Estimates for ideal, clean interfaces

| Crystal | Theory | Remark | Result |
|---|---|---|---|
| Pnma Ni2Si (100) grown on Pnnm FeSe2 (010) | ML-estimated r²SCAN+rVV10 | this method failed a lab check: work of separation | ideal work of separation (W_sep) 1.96 J/m² |
| P6/mmm ScB2 (0001) grown on I-42d AgAlTe2 (103) | ML-estimated r²SCAN+rVV10 | this method failed a lab check: work of separation | ideal work of separation (W_sep) 2.21 J/m² |
| I4/mmm SrGa4(101) on F-43m ZnTe(110) | ML-estimated r²SCAN+rVV10 | this method failed a lab check: work of separation | ideal work of separation (W_sep) 0.64 J/m² |
| R-3c LaAlO3(10-14) on F-43m HoNiSb(110) | ML-estimated r²SCAN+rVV10 | - | ideal work of separation (W_sep) 1.37 J/m² |
| Mg (0001)/Sc-terminated ScB2 (0001) interface | ML-estimated r²SCAN+rVV10 | this method has passed no lab check, and failed one on pairs that react | separation work 1.93 J/m² |
| P6_3/mmc Ti2InN (0001) grown on Fm-3m PbSe (100) | ML-estimated r²SCAN+rVV10 | this method failed a lab check: work of separation | ideal work of separation (W_sep) 3.13 J/m² |
| P6_3/mmc Zr (10-11) grown on P6_3/mmc Cd (0001) | ML-estimated r²SCAN+rVV10 | - | ideal work of separation (W_sep) 2.31 J/m² |
| I4_1md TaAs (101) grown on F-43m CdS (100) | ML-estimated r²SCAN+rVV10 | this method failed a lab check: work of separation | ideal work of separation (W_sep) 2.42 J/m² |
| P6_3/mmc Be (0001) grown on P6_3/mmc Er (10-10) | ML-estimated r²SCAN+rVV10 | - | ideal work of separation (W_sep) 2.97 J/m² |
| R-3m NaInS2 (10-14) grown on R-3 BiI3 (01-12) | ML-estimated r²SCAN+rVV10 | - | ideal work of separation (W_sep) 0.35 J/m² |
| R3m BaTiO3(11-20) on Ibam Na3AgO2(110) | ML-estimated r²SCAN+rVV10 | - | ideal work of separation (W_sep) 1.19 J/m² |
| P-3m1 BaMg2As2 (0001) grown on I-42m Cu2ZnGeS4 (001) | ML-estimated r²SCAN+rVV10 | - | ideal work of separation (W_sep) 1.02 J/m² |
| Fm-3m ZrN(100) on Cmcm SrSn(111) | ML-estimated r²SCAN+rVV10 | - | ideal work of separation (W_sep) 1.04 J/m² |
| Pm-3n Nb3Sn (111) grown on R-3m CdCl2 (0001) | ML-estimated r²SCAN+rVV10 | this method failed a lab check: work of separation | ideal work of separation (W_sep) 0.6 J/m² |
| P6422 TaSi2(10-10) on P63/mmc RhTe(10-10) | ML-estimated r²SCAN+rVV10 | - | ideal work of separation (W_sep) 2.19 J/m² |
| I4/mmm WSi2(101) on Fm-3m Pb(100) | ML-estimated r²SCAN+rVV10 | - | ideal work of separation (W_sep) 1.47 J/m² |